Calculated results with some random noise added

Task: estimate the approximate HSE06 result for zirconium hopping via vacancies in GaN [P63mc] (wurtzite, on Ga's site, paired with a vacancy of Ga, charge -2).
Answer: migration barrier (in all three dimensions) 2.42 eV